Machine-learning estimates, not calculations

surrogate r2SCAN+rVV10 run on P4̄m2 InGaSb₂(112) [zincblende (110)] covered by Pnnm CuSe₂(010) (remark: this method failed a lab check: work of separation) finished: work of separation = 0.51 J/m²
surrogate r2SCAN+rVV10 run on P6/mmm NbB₂(0001) covered by Pm3̄m YbIn(111) finished: work of separation = 3.19 J/m²
surrogate r2SCAN+rVV10 run on P4/nmm PbBrF(001) covered by I4/mmm Sm₂O₂Te(103) finished: work of separation = 0.5 J/m²
surrogate r2SCAN+rVV10 run on Amm2 BaTiO₃(100) covered by Fm3̄m SrF₂(110) finished: work of separation = 1.39 J/m²